Q: What does ML-r2SCAN+rVV10 with HSE06 band edges give for Fm-3m Co(111) on I4/mmm Sr4As2O(001) (remark: this method failed a lab check)?
A: The Ec − EF at the interface is 0.23 eV.

Task: estimate the ML-r2SCAN+rVV10 with HSE06 band edges result for cubic TiN(100) on skutterudite IrAs3(100) (remark: this method failed a lab check).
Answer: Ec − EF at the interface 1.17 eV

Task: estimate the ML-r2SCAN+rVV10 with HSE06 band edges result for Heusler Co2FeSi(110) on tetragonal InGaP2(100) [zincblende (110)] (remark: this method failed a lab check).
Answer: Ec − EF at the interface 0.50 eV

Task: estimate the ML-r2SCAN+rVV10 with HSE06 band edges result for I4/mcm CoSn2(110) on R-3 ZnGeO3(0001) (remark: this method failed a lab check).
Answer: Ec − EF at the interface 1.01 eV

Task: estimate the ML-r2SCAN+rVV10 with HSE06 band edges result for Im-3m Li(110) on Ia-3 Lu2O3(110), fit 3 (remark: this method failed a lab check).
Answer: Ec − EF at the interface 1.00 eV

Q: What does ML-r2SCAN+rVV10 with HSE06 band edges give for cubic Mo3Si(100) on layered LiNbO2(0001) (remark: this method failed a lab check)?
A: The Ec − EF at the interface is 1.91 eV.

Q: What does ML-r2SCAN+rVV10 with HSE06 band edges give for hexagonal Co(10-11) on tetragonal HgCdTe2(001) [zincblende (100)] (remark: this method failed a lab check)?
A: The Ec − EF at the interface is -0.30 eV.

Q: What does ML-r2SCAN+rVV10 with HSE06 band edges give for cubic LaNi2(100) on hexagonal AlN(11-20) (remark: this method failed a lab check)?
A: The Ec − EF at the interface is 2.71 eV.

Q: What does ML-r2SCAN+rVV10 with HSE06 band edges give for bcc Ta(100) on monoclinic AlNbO4(001) (remark: this method failed a lab check)?
A: The Ec − EF at the interface is 0.52 eV.

Q: What does ML-r2SCAN+rVV10 with HSE06 band edges give for hexagonal Cd(10-10) on trigonal GeO2(10-11) (remark: this method failed a lab check)?
A: The Ec − EF at the interface is 1.27 eV.

Q: What does ML-r2SCAN+rVV10 with HSE06 band edges give for I4/mcm W2B(211) on F-43m AlP(111)A (remark: this method failed a lab check)?
A: The Ec − EF at the interface is 0.70 eV.

Q: What does ML-r2SCAN+rVV10 with HSE06 band edges give for Cmcm HfSi2(010) on Fd-3m Gd2Ti2O7(110) (remark: this method failed a lab check; 4f levels left out)?
A: The Ec − EF at the interface is 0.58 eV.